Neural-network predictions for known or invented materials (not calculations).

We ran ML-r²SCAN+U on AlCoF5 in Cmcm, #63 and found that its modulus of elasticity in shear is 47.1 GPa.

We ran ML-r²SCAN+rVV10 on a neutral S vacancy defect (Vac_S) in AsCa4HfS23Sc7Ti4 in P1, #1 (S-rich conditions) and found that its E_f is 3.40 eV.